{"compound": "Sr4GeSe5", "space_group": "I4", "system": "at 300 kelvin", "method": "ML-r2SCAN+rVV10", "median heat-carrier MFP [nm]": 8.3}
{"compound": "IrMnCaBaS6", "space_group": "P21", "method": "ML-r2SCAN+U", "μ_0M_s [T]": 0.054}
{"compound": "ULi4O5", "space_group": "I4/m", "system": "native Li interstitial (Li_i)", "method": "ML-r2SCAN with HSE06 band edges", "remark": "further charges may be stable", "donor ionization energy (0/+) [eV]": 0.99}
{"compound": "SnInPd2Ba", "space_group": "I-4m2", "method": "ML-DFT (r2SCAN)", "interband part of Im ε(ω) at a photon energy of 5 eV": 5.22}
{"compound": "ZrFeSe3", "space_group": "P21/m", "system": "at 300 kelvin", "method": "ML-r2SCAN+rVV10", "% of heat-carrying phonon scattering from 4ph processes": 7.5}
{"compound": "Ag2PoSe3", "space_group": "Cc", "method": "ML-DFT (r2SCAN)", "effective g33 along the optimum direction [mV m/N]": 265}
{"compound": "Sr4CaBi3O12", "space_group": "Im-3m", "method": "ML-DFT (r2SCAN)", "Fermi-level DOS including spin-orbit effects [per eV per atom]": 0.137}
{"compound": "Al2BaSe4", "space_group": "I-4", "method": "ML-r2SCAN+rVV10", "average phonon wavenumber [cm-1]": 176}
{"compound": "C7H19IP2", "space_group": "P21", "method": "ML-r2SCAN+rVV10 shifted to the HSE06 gap", "Abbe value": 32.9}
{"compound": "In2AgBaSi", "space_group": "Imm2", "method": "ML-DFT (r2SCAN)", "perceptual lightness L*": 78.2}
{"compound": "GeS (germanium monosulfide)", "space_group": "Pnma", "system": "native Ge interstitial (Ge_i), under the most favorable growth conditions for the defect", "method": "ML-r2SCAN+rVV10 with HSE06 band edges", "remark": "further charges may be stable", "energy of formation for net charge +2 with the electron chemical potential at the VBM [eV]": 1.20}
{"compound": "Zn3TeSe2", "space_group": "Cc", "method": "ML-r2SCAN+rVV10 and r2SCAN", "C12 [GPa]": 44}